Properties predicted by machine learning for known or invented materials (not simulated directly).

| compound | space group | theory | optical permittivity ε_opt |
|---|---|---|---|
| trigonal Ge2Na6S11Ti2 | P-3 | ML-r2SCAN | 5.55 |
| SrCaBi2Au2F16 | Pmn21 | ML-HSE06 | 2.68 |
| monoclinic CaF5Ni | C2/c | ML-HSE06 | 2.39 |
| tetragonal InNbO3 | I4_1md | ML-r²SCANh | 6.81 |